amorphous Al₂O₃-ZnO-SnO₂ (37 mol% Al₂O₃ and 19.2 mol% SnO₂, balance ZnO)
functional: ML-r²SCAN+rVV10
remark: a learned potential made the glass
energy of formation ΔEf: -2.5 eV atom⁻¹